Output of a DFT surrogate for real and hypothetical materials (not calculations)

ML-r2SCAN+rVV10 gives InGaAs₂ (100) [zincblende (110)]/MgH₂ (110) (remark: this method failed a lab check) an interface separation energy of 0.75 J/m^2.
ML-r2SCAN+rVV10 predicts that TbNiSb (100)/Ga₂AsP (100) [zincblende (110)] (remark: this method failed a lab check) has an interface separation energy of 1.44 J/m^2.
ML-r2SCAN+rVV10 predicts that Ra (100)/MgMoO₄ (110) (remark: this method failed a lab check) has an interface separation energy of 1.08 J/m^2.
ML-r2SCAN+rVV10 gives TaB₂ (10-11)/BaAl₂O₄ (0001), lattice match 2 (remark: this method failed a lab check) an interface separation energy of 1.41 J/m^2.
ML-r2SCAN+rVV10 predicts that YCu₅ (10-10)/ZnGa₂O₄ (100) (remark: this method failed a lab check) has an interface separation energy of 3.31 J/m^2.
ML-r2SCAN+rVV10 gives GaO₂H (100)/TiGa₃ (101) (remark: this method failed a lab check) an interface separation energy of 1.09 J/m^2.
ML-r2SCAN+rVV10 gives AlInN₂ (100) [wurtzite (11-20)]/InAs (110) (remark: this method failed a lab check) an interface separation energy of 1.09 J/m^2.
ML-r2SCAN+rVV10 predicts that ScB₂ (11-20)/cubic GeTe (111) (remark: this method failed a lab check) has an interface separation energy of 2.04 J/m^2.
ML-r2SCAN+rVV10 gives Ba₄As₂O (001)/Cu₂ZnSnS₄ (100) (remark: this method failed a lab check) an interface separation energy of 1.09 J/m^2.
ML-r2SCAN+rVV10 gives Pbcm CaNb2O4(100) on P63/mmc BN(0001) (remark: this method failed a lab check) an interface separation energy of 0.42 J/m^2.
ML-r2SCAN+rVV10 gives Mg (0001)/ZnSnP₂ (100) (remark: this method failed a lab check) an interface separation energy of 1.25 J/m^2.
ML-r2SCAN+rVV10 predicts that GdGaO₃ (110)/Ag₂O (100) (remark: this method failed a lab check) has an interface separation energy of 1.57 J/m^2.